Estimates from a network trained on simulations for materials that may not exist (not calculations).

formula & space group & functional & remark & energy gain of the FM state over the most stable alternative spin configuration [meV per magnetic atom] \\
\hline
SrTi6Al2Co5O5 & No. 227 & ML-r2SCAN & - & 3 \\
Cu2NbV3S8 & No. 166 & ML-r²SCAN+rVV10 & - & 3 \\
Ba3Sr5MnTi7O24 & No. 8 & ML-r²SCAN+U & - & -5 \\
FeHf(BO3)2 & No. 148 & ML-HSE06 & - & -2 \\
CoIr2O5 & No. 12 & ML-r²SCAN+rVV10 & - & -15 \\
Mg8S3ReTe12 & No. 1 & ML-r²SCAN+rVV10 & - & -5 \\
MnRh & No. 194 & ML-r2SCAN & - & -219 \\
CoFeGa2O6 & No. 55 & ML-r²SCAN+U & - & -65 \\
Al2Os2O7 & I-4m2 & ML-r2SCAN & - & -40 \\
Ca2IrO4 & P-62m & ML-r2SCAN & - & -4 \\
PrGd3Ge4O14 & No. 4 & ML-r2SCAN & 4f moments left out & -1 \\
Fe3ReS6 & No. 148 & ML-r2SCAN & - & -128 \\
Ni2GaSe3 & No. 14 & ML-r2SCAN & - & -17 \\
CaAl8Co3Pt4O24 & No. 181 & ML-HSE06 & - & -3 \\
Mg3Mo2O7 & No. 9 & ML-r²SCAN+U & - & -16 \\
MnZr3Se8 & No. 166 & ML-r²SCAN+rVV10 & - & -2 \\